Output of a DFT surrogate for possibly hypothetical materials

Crystal & Functional & Remark & Result \\
\hline
CdZnTe$_2$ (001) covered by MoRh$_3$ & ML-r2SCAN with HSE06 band edges & this method failed a lab check & Φ$_{Bn}$ 0.97 eV \\
film of FeZn on a-HfO$_2$ & ML-r2SCAN & a learned potential made the glass; this method failed a lab check & EWF 3.77 eV \\